Estimates for ideal, clean interfaces

Within surrogate r²SCAN+rVV10, the monoclinic ZnV$_{2}$O$_{6}$(001)/α-SrBr$_{2}$(100) interface is found to have a work of separation of 1 J/m².

Within surrogate r²SCAN+rVV10, the Y(0001)/wurtzite-structured AlN(11−20) interface (remark: this method failed its lab check) is found to have a work of separation of 2.4 J/m².